# Approximate values from a learned model for materials that may not exist (not calculations)

formula, space group, system, functional, migration barrier Em [eV]
ZnS, "F-43m, #216", "S diffusing interstitially, path: the easiest", ML-r2SCAN+rVV10 on a learned potential's paths, 0.37
MgSe, "P63mc, #186", "v_{Mg} migration, ion charge: 2, path: the easiest", ML-r2SCAN on a learned potential's paths, 0.75
BaNb2O3(AsO4)2, "R-3m, #166", "v_{As} migration, ion charge: 2, path: the easiest", ML-HSE06 on a learned potential's paths, 1.91
Sc3O, R-3c, "O migration by the interstitial mechanism, path: the easiest", ML-r2SCAN on a learned potential's paths, 1.66
Ba2Ag2NiO2S2, "I4/mmm, #139", "Ag diffusing interstitially, ion charge: 1, path: the easiest", ML-r2SCAN on a learned potential's paths, 0.01
BaB2S4, "Cc, #9", "v_{B} migration, ion charge: 2, path: the easiest", ML-HSE06 on a learned potential's paths, 1.18
SrCaSn4Au4, "C2/m, #12", "v_{Sn} migration, path: the easiest", ML-r2SCAN on a learned potential's paths, 0.67
BaGeV2O8, "C2/m, #12", "Va_{O} migration, ion charge: -2, path: the easiest", ML-r2SCAN on a learned potential's paths, 0.76
Sr(N3)2, Fddd, "Sr migration by the vacancy mechanism, charge: 2, path: the easiest", ML-r2SCAN on a learned potential's paths, 1.89
MgCdPu2O8, "Cmmm, #65", "v_{O} migration, path: the easiest", ML-r2SCAN+U on a learned potential's paths, 0.65
In8As7N, "F-43m, #216", "In diffusing interstitially, ion charge: 3, path: the easiest", ML-HSE06 on a learned potential's paths, 0.86
Fe2CuSb2Rh, "I4/mmm, #139", "Sb diffusing interstitially, path: the easiest", ML-r2SCAN on a learned potential's paths, 0.59